| Formula | Space group | Case | Theory | Remark | Result |
|---|---|---|---|---|---|
| YNi on ZnTe(001) | - | - | ML-r²SCAN with HSE06 band edges | this method failed a lab check | p-SBH 1.2 eV |
| Sr₂GeSe₄ | Pnma | Mn_Sr, growth conditions giving the lowest defect formation energy | ML-r²SCAN with HSE06 band edges | further charges may be stable | E_form at the VBM (q = 0) 0.3 eV |
| DyTa2V6B3Se9 | C2/c | - | ML-r²SCAN+U | 4f moments left out | maximum local magnetic moment 1.7 Bohr magnetons |
| LaYNi₂In₄ | Amm2 | - | ML-DFT-r2SCAN | - | visible transmittance T_vis at a film thickness of 10 nm 23 % |
| PtNiAu₃ | C2/c | - | ML-DFT-r2SCAN | - | imaginary part of the interband dielectric function at 3 eV 11 |
| C5H4TeN3O | Pnma | - | ML-r²SCAN+rVV10 | - | elastic constant C13 10 GPa |
| Fr₂CaBr₄ | I4/mmm | - | ML-r²SCAN+rVV10 | - | gap to the next-higher conduction band 0.6 eV |
| Ta₂SnSbP | P2₁/m | - | ML-r²SCAN+rVV10 | - | Young's modulus 145 GPa |